Formula & Space group & Functional & Result \\
\hline
InSb$_2$Ti$_5$ & I4/mcm & ML-r²SCAN & cohesive energy 4.38 eV per atom \\
Ag$_2$As$_2$Ba$_2$O$_7$Sb$_2$Sr$_2$ & P6$_3$/mmc & ML-r²SCAN+SOC & bandgap (r2SCAN, SOC included) 0.94 eV \\
Pnma HfSi (110) on a Pmmn Cu$_3$Sn (100) substrate & - & ML-r²SCAN+rVV10 & minimum interfacial distance 2.36 Å \\
CdClF & P2$_1$/m & ML-HSE & estimated minimum direct band gap 4.53 eV \\